Approximate values: calculated results with some random noise added.

For reference, the approximate r2SCAN unrelaxed work of separation for crystalline Ta3ZrN4 on amorphous Al2O3 with 2 O/nm² between them (remark: a learned potential made the glass) is about 2.42 J/m².
The table lists the approximate HSE06 binding energy (positive if they attract) (between neutral defects) for the Sr_Hf–Y_Zr center in ordered Hf₀.₅Zr₀.₅O₂ (Pc, monoclinic, long-range-ordered alloy) (remark: the host may rearrange around Sr_Hf–Y_Zr(0)) as about -0.08 eV.
Using approximate r2SCAN, we find that the upper bound on the migration barrier (in all three dimensions) for Naᵢ migration in corundum Al₂O₃ (R3̄c, rhombohedral, +1 charge state) is 4.63 eV.
In the approximate HSE06 description of the Ge_Y–Ge_Y center in cubic Y₂O₃ (remark: some electrons of Ge_Y–Ge_Y(-4) may be the host's own; the host may rearrange around Ge_Y–Ge_Y(-4); some electrons of Ge_Y(-3) may be the host's own), the binding energy (positive if they attract) (Fermi level at the conduction band's bottom) is -0.9 eV.
We consider Al for Ge in the film (site 17, with 5 Ti, 1 Ge and 3 Si as neighbours) at a contact of amorphous Ti0.50(Si,Ge)0.50 on Si0.5Ge0.5, wide sample 3, for which the approximate r2SCAN (VASP, unrelaxed) segregation energy from the bulk is about -0.23 eV.
